{"formula": "C13H6Se12", "sg": "P-1", "xc": "ML-r²SCAN+rVV10", "CBM effective mass [m0]": 1.97}
{"formula": "Li10Nb3Ag5O15", "sg": "P1", "xc": "ML-hybrid DFT (HSE06)", "predicted band-gap energy [eV]": 2.92}
{"formula": "Zr2NbAg2", "sg": "P-1", "xc": "ML-DFT (r2SCAN)", "Drude plasma frequency [eV]": 3.45}
{"formula": "BiAgP2Se6 homobilayer", "xc": "ML-r²SCAN+rVV10", "remark": "this method failed a lab check", "ideal work of separation [J/m²]": 0.261}
{"formula": "amorphous Se0.54Te0.28Ta0.18", "xc": "ML-DFT (r2SCAN)", "remark": "a learned potential made the glass", "DC dielectric constant": 19.5}
{"formula": "amorphous silicon lanthanum yttrium oxynitride (Si0.81La0.15Y0.04O1.075N0.554)", "xc": "ML-hybrid DFT (HSE06)", "remark": "a learned potential made the glass", "predicted band gap including tail states [eV]": 4.48}
{"formula": "AgTaO3/Ba0.5Sr0.5Sn0.5Ti0.5O3 on PrScO3(001)", "xc": "an ML model of a dielectric-dependent hybrid + spin-orbit coupling", "remark": "this method failed a lab check", "electron barrier from AgTaO3 into Ba0.5Sr0.5Sn0.5Ti0.5O3 [eV]": 0.96}
{"formula": "(01-14)-oriented Rb3EuV2O8 surface", "sg": "P-3m1", "xc": "ML-DFT (r2SCAN)", "ionization potential (IP) [eV]": 5.24}
{"formula": "Hf2MoN2", "sg": "P4/nmm", "xc": "ML-DFT (PBEsol)", "shear modulus G [GPa]": 171}
{"formula": "Sr2ZnN2(001) on top of barium fluoride (111)", "xc": "ML-r²SCAN+rVV10", "remark": "this method failed a lab check", "work of separation W_sep [J/m²]": 0.52}
{"formula": "BaAl2GeO6", "sg": "P21/c", "xc": "ML-DFT (r2SCAN)", "shear modulus G [GPa]": 39.0}
{"formula": "(111)-oriented Si4C surface", "sg": "Fdd2", "xc": "ML-RPBE", "RPBE-calculated hydrogen adsorption energy ΔE_H* [eV]": -0.68}